At the ML-r2SCAN with HSE06 band edges level, the NbAl₃/Si(110) interface, with interfacial B (remark: this method failed a lab check) shows an n-type SBH of 0.6 eV.